## amorphous Ge53Al8Se20S19
an ML model of a learned potential results
mass density ρm: 4.2 g/cm^3

## melt-quenched amorphous GeMgYOx (Ge:Mg:Y = 73:19:8)
an ML model of a learned potential results
mass density ρm: 3.6 g/cm^3

## melt-quenched amorphous Si-Al-Ti-O-N (cation ratio Si:Al:Ti = 72:19:9, N/(N+O) = 0.17)
an ML model of a learned potential results
mass density ρm: 2.5 g/cm^3

## melt-quenched amorphous Si-Ta-O-N (cation ratio Si:Ta = 57:43, N/(N+O) = 0.3)
an ML model of a learned potential results
mass density ρm: 4.8 g/cm^3